Approximate values: calculated results with some random noise added.

When amorphous SiO2 on Si (remark: a learned potential made the glass; this method failed its lab check) is treated with approximate r2SCAN with hybrid band edges, the conduction-edge offset (barrier for electrons) is 3.25 eV.
The approximate r2SCAN with HSE06 band edges data give the electron injection barrier for Si(100) contacted by GdSi, with interfacial As (remark: this method failed its lab check; 4f levels left out) as about 0.5 eV.
When YInO3(10-10) covered by Ti8C5(01-12) (remark: this method failed a lab check: a barrier's change between two metals on one substrate) is treated with approximate r2SCAN+rVV10 with HSE06 band edges, the electron injection barrier is about -0.19 eV.
Our approximate r2SCAN with hybrid band edges estimate of the conduction-edge offset (barrier for electrons) for the B2Si2O7/monolayer MoS2 heterojunction (remark: a learned potential made the glass; this method failed its lab check) is 3.0 eV.
Within the approximate r2SCAN+rVV10 with HSE06 band edges approximation, the electron injection barrier for CoAl2O4(111) covered by PtCoO2(0001) (remark: this method failed a lab check: a barrier's change between two metals on one substrate) takes the value 3.52 eV.
The approximate r2SCAN with HSE06 band edges value of the electron injection barrier for AlAs(110) contacted by Ta2AlC (remark: this method failed its lab check) is about 0.2 eV.
The entry for NiAs on InGaP2(110) (remark: this method failed a lab check: a barrier's change between two contacts on one III–V crystal; this method failed a lab check: a barrier's change between two nitrides or other such compounds on Si or Ge) records the approximate r2SCAN with HSE06 band edges electron injection barrier as about 1.13 eV.
Note that the approximate r2SCAN+rVV10 with HSE06 band edges electron injection barrier for the interface between W(110) and polar orthorhombic hafnia-structured HfO2(100) is 2.06 eV.
In the approximate r2SCAN+rVV10 with HSE06 band edges description of the interface between Ru(0001) and brookite-structured TiO2(110), the electron injection barrier is about 0.35 eV.
Note that the approximate r2SCAN+rVV10 with HSE06 band edges electron injection barrier for CoSb3(110) covered by Ag3Sn(001) (remark: this method failed a lab check: a barrier's change between two metals on one substrate) is about 0.67 eV.
The electron injection barrier for InAlAs2(110) contacted by Cd (remark: this method failed a lab check: a barrier's change between two contacts on one III–V crystal; this method failed a lab check: a barrier's change between two nitrides or other such compounds on Si or Ge), according to approximate r2SCAN with HSE06 band edges, is 0.67 eV.
The electron injection barrier obtained with approximate r2SCAN+rVV10 with HSE06 band edges for hexagonal GaN(0001)A covered by PdCoO2(01-12) (remark: this method failed a lab check: a barrier's change between two metals on one substrate) is about 1.32 eV.
Our approximate r2SCAN with HSE06 band edges estimate of the electron injection barrier for Ge(110) contacted by ScPd (remark: this method failed its lab check) is about 0.7 eV.
